Surrogate-model predictions

crystal  method  remark  ideal work of separation [J m-2]
cubic ThN(100) deposited on tetragonal Li<sub>2</sub>CN<sub>2</sub>(101)  ML-r2SCAN+rVV10  this method failed a lab check: work of separation  0.86
hexagonal Tm(10-11) deposited on orthorhombic Cu<sub>3</sub>Ge(001)  ML-r2SCAN+rVV10  -  3.06
orthorhombic MoGe<sub>2</sub>(001) deposited on cubic ZrMo<sub>2</sub>(111)  ML-r2SCAN+rVV10  -  4.16
tetragonal MnGa(001) deposited on CuAu-I-type MnPt(001)  ML-r2SCAN+rVV10  -  4.27
SiO<sub>2</sub>(100) (P4<sub>1</sub>2<sub>1</sub>2) deposited on cubic Rb<sub>2</sub>O(110)  ML-r2SCAN+rVV10  -  3.62
face-centered cubic Au(100) deposited on cubic K<sub>2</sub>Pt(111)  ML-r2SCAN+rVV10  this method failed a lab check: work of separation  1.07
rhombohedral B(10-11) deposited on hexagonal WSe<sub>2</sub>(0001)  ML-r2SCAN+rVV10  -  0.7
body-centered cubic Ta(110) deposited on tetragonal BaZrN<sub>2</sub>(001)  ML-r2SCAN+rVV10  this method failed a lab check: work of separation  0.96
rhombohedral GeTe(11-20) deposited on cubic CeO<sub>2</sub>(111)  ML-r2SCAN+rVV10  -  0.73
orthorhombic NiGe(011) deposited on cubic NbO(100)  ML-r2SCAN+rVV10  -  2.85
orthorhombic Nb<sub>2</sub>C(011) deposited on chalcopyrite MgGeAs<sub>2</sub>(100)  ML-r2SCAN+rVV10  this method failed a lab check: work of separation  2.63
1T-PtTe<sub>2</sub>(0001) deposited on tetragonal Ag<sub>2</sub>BaGeS<sub>4</sub>(100)  ML-r2SCAN+rVV10  this method failed a lab check: work of separation  0.35
rhombohedral Bi(01-12) deposited on zircon-type ZrSiO<sub>4</sub>(110)  ML-r2SCAN+rVV10  this method failed a lab check: work of separation  0.3
Fm-3m Cs2SnCl6(110) on R-3c LaAlO3(10-14)  ML-r2SCAN+rVV10  -  0.39
hexagonal SrP(10-10) deposited on tetragonal AlInAs<sub>2</sub>(112) [zincblende (110)]  ML-r2SCAN+rVV10  -  1.13
P63/mmc La(0001) on I4/mcm Zr2Si(101)  ML-r2SCAN+rVV10  -  2.55
orthorhombic Ni<sub>2</sub>Si(001) deposited on monoclinic BaBiO<sub>3</sub>(111)  ML-r2SCAN+rVV10  this method failed a lab check: work of separation  3.11
tetragonal TaO<sub>2</sub>(110) deposited on B32 LiGa(111)  ML-r2SCAN+rVV10  -  1.08
P42/mnm MoO2(101) on Pm-3m PrCd(110)  ML-r2SCAN+rVV10  -  2.55
rhombohedral TlBiTe<sub>2</sub>(10-14) deposited on β-TeO<sub>3</sub>(10-11)  ML-r2SCAN+rVV10  -  1.37
monoclinic TaS<sub>3</sub>(10-1) deposited on tetragonal Ta<sub>2</sub>Ni(101)  ML-r2SCAN+rVV10  -  2.91
face-centered cubic Al(100) deposited on FeSi-type PdGa(100)  ML-r2SCAN+rVV10  -  2.16
cubic Ir<sub>3</sub>Ge<sub>7</sub>(100) deposited on pyrite-type PtAs<sub>2</sub>(100)  ML-r2SCAN+rVV10  this method failed a lab check: work of separation  2.16
cubic Ge(110) deposited on tetragonal LaOF(001)  ML-r2SCAN+rVV10  -  0.72
I-42d CuPN2(110) on P-3m1 ZrS2(0001)  ML-r2SCAN+rVV10  -  0.55
hexagonal Hf(10-11) deposited on orthorhombic Nb<sub>2</sub>B<sub>3</sub>(111)  ML-r2SCAN+rVV10  -  4.23
cubic LaPd<sub>3</sub>(110) deposited on orthorhombic Ag<sub>2</sub>SO<sub>4</sub>(011)  ML-r2SCAN+rVV10  this method failed a lab check: work of separation  2.77
tetragonal TiGa<sub>3</sub>(001) deposited on cubic Nb<sub>3</sub>Sn(100)  ML-r2SCAN+rVV10  -  3.36
hexagonal Cd(0001) deposited on orthorhombic Al<sub>4</sub>CO<sub>4</sub>(110)  ML-r2SCAN+rVV10  this method failed a lab check: work of separation  0.46
orthorhombic NiSi(111) deposited on tetragonal CdZnTe<sub>2</sub>(100) [zincblende (110)]  ML-r2SCAN+rVV10  this method failed a lab check: work of separation  1.2
corundum-type Al<sub>2</sub>O<sub>3</sub>(11−20)–NiAl(110) interface  ML-r2SCAN+rVV10  this method failed a lab check: a work of adhesion's change between two substrates  1.8
TaN-terminated Ta<sub>2</sub>N(10−11)–Ga(010) interface  ML-r2SCAN+rVV10  this method has passed no lab check, and failed one on pairs that react  2.31